At the ML-DFT (r2SCAN) level, amorphous Si₀.₇₂Zr₀.₂₈O₀.₁₇N₁.₂₂ (remark: a learned potential made the glass) shows an ε_s of 13.

According to ML-DFT (r2SCAN), amorphous Si49Ca44Zr7 oxide (remark: a learned potential made the glass) has an ε_s of 9.

According to ML-DFT (r2SCAN), amorphous TeO₂-Bi₂O₃-Ta₂O₅-Nb₂O₅ (11.9 mol% Bi₂O₃, 11.3 mol% Ta₂O₅ and 9.3 mol% Nb₂O₅, balance TeO₂) (remark: a learned potential made the glass) has an ε_s of 24.

According to ML-DFT (r2SCAN), amorphous Ge₄₁Sb₃₂Te₁₆S₁₁ (remark: a learned potential made the glass) has an ε_s of 33.

According to ML-DFT (r2SCAN), amorphous La₂O₃/HfO₂-doped ZrO₂ (14.3 mol% La₂O₃ and 6.9 mol% HfO₂) (remark: a learned potential made the glass) has an ε_s of 24.

According to ML-DFT (r2SCAN), amorphous SiO₂-B₂O₃-CaO (25.6 mol% CaO and 16.3 mol% B₂O₃, balance SiO₂) (remark: a learned potential made the glass) has an ε_s of 5.8.

At the ML-DFT (r2SCAN) level, amorphous Bi33Ta27Ti25Hf15 oxide (remark: a learned potential made the glass) shows an ε_s of 25.

According to ML-DFT (r2SCAN), amorphous Bi₂O₃-doped WO₃ (8.1 mol% Bi₂O₃) (remark: a learned potential made the glass) has an ε_s of 13.